Estimated by a model fitted to DFT

corundum (Al2O3), nearest-neighbour pair of Se on the O sublattice and Ga on the Al sublattice by ML-predicted HSE06 (remark: shallow levels aren't counted) => ε(+2/+1) − E_V 1.36 eV